Approximate values: calculated results with some random noise added.

With the approximate r2SCAN functional, the segregation energy at the most favorable site for I solute in W at 700 K works out to about -2.90 eV.
For Cr solute in Pt at 900 K, approximate r2SCAN gives the segregation energy at the most favorable site as -0.33 eV.
The approximate r2SCAN result for the segregation energy at the most favorable site of Y solute in Mo at 550 K is about -1.83 eV.
The predicted segregation energy at the most favorable site for Br solute in Co at 550 K, using approximate r2SCAN, is about -1.7 eV.
For Ir solute in Mo at 550 K, we find the approximate r2SCAN segregation energy at the most favorable site to be about -1.6 eV.
